Learned estimates of DFT results (not calculations)

When K2Ca5VC3S6 [C2/m] (at 300 K) is calculated with ML-r2SCAN, the percentage of κ_lat carried by phonon coherences is 14.5.